Rough figures, taken from calculations and perturbed at random.

For substitutional Li on the Al site adjacent to substitutional S on the N site in AlN, we find the approximate PBE0 binding energy of the complex (positive if bound) for (Li_Al–S_N)⁰ from Li_Al⁻ + S_N⁺ to be 1.4 eV.
In the approximate hybrid DFT (HSE06) description of substitutional Cl on the O site adjacent to a Zn-site vacancy in ZnO, the binding energy of the complex (positive if bound) for (Cl_O–V_Zn)⁻ from Cl_O⁺ + V_Zn²⁻ is 1.74 eV.
Next is substitutional Al on the Zr site adjacent to an O-site vacancy in monoclinic ZrO2 (P21/c), where approximate PBE0 puts the binding energy of the complex (positive if bound) for (Al_Zr–V_O)⁺ from Al_Zr⁻ + V_O²⁺ at 0.84 eV.
For a system consisting of P on Si's site next to a vacancy of O in HfSiO4 (I41/amd), the approximate hybrid DFT (HSE06) binding energy of the complex (positive if bound) for Fermi energy at mid-gap is 1.20 eV.
The binding energy of the complex (positive if bound) for (V_W–V_W)²⁻ from V_W⁻ + V_W⁻ that approximate hybrid DFT (HSE06) assigns to a tungsten divacancy in 2H-WS2 (remark: v_W–v_W(-2) may not be converged) is 1.7 eV.
Based on approximate DFT (r2SCAN), the binding energy of the complex (positive if bound) for (Hf_In–O_i)⁺ from Hf_In⁺ + O_i⁰ for substitutional Hf on the In site adjacent to a native O interstitial in InGaZnO4 (P2/m, long-range-ordered alloy) is estimated at 0.9 eV.
For Ge on Al's site next to Mg on Al's site in alpha-Al2O3 (R-3c), the binding energy of the complex (positive if bound) for (Ge_Al–Mg_Al)²⁻ from Ge_Al⁻ + Mg_Al⁻ at the approximate PBE0 level of theory is -0.44 eV.
For a system consisting of substitutional Zr on the La site adjacent to a La-site vacancy in A-La2O3 (remark: the host may rearrange around Zr_La–v_La(-4); Zr_La–v_La(-4) may not be converged), the approximate hybrid DFT (HSE06) binding energy of the complex (positive if bound) for Fermi energy at the conduction band edge is 0.06 eV.
The short answer is that the approximate hybrid DFT (HSE06) binding energy of the complex (positive if bound) for Fermi energy at the conduction band edge for substitutional P on the Si site adjacent to a H interstitial in quartz (SiO2) (P3221) (remark: the host may rearrange around P_Si–H_i(-2)) is 0.28 eV.
The binding energy of the complex (positive if bound) for Fermi energy at the conduction band edge that approximate hybrid DFT (HSE06) assigns to Hf on Al's site next to Si on Al's site in theta-Al2O3 (C2/m) is 1.4 eV.
If approximate PBE0 is used for substitutional Ga on the Sn site adjacent to substitutional Zn on the Sn site in rutile SnO2, the resulting binding energy of the complex (positive if bound) for (Ga_Sn–Zn_Sn)³⁻ from Ga_Sn⁻ + Zn_Sn²⁻ is about -0.35 eV.
We report the approximate hybrid DFT (HSE06) binding energy of the complex (positive if bound) for Fermi energy at the conduction band edge for substitutional Fe on the Ga site adjacent to substitutional Hf on the Ga site in β-Ga2O3 (C2/m) as 0.71 eV.
Based on approximate hybrid DFT (HSE06), the binding energy of the complex (positive if bound) for (F_O–V_O)⁰ from F_O⁺ + V_O⁻ for substitutional F on the O site adjacent to an O-site vacancy in baddeleyite-type HfO2 is estimated at about 0.6 eV.
The value we adopt for the approximate hybrid DFT (HSE06) binding energy of the complex (positive if bound) for (F_O–V_O)⁰ from F_O⁺ + V_O⁻ of F on O's site next to a vacancy of O in HfZrO4 (Pc, an ordered alloy) is about 0.1 eV.
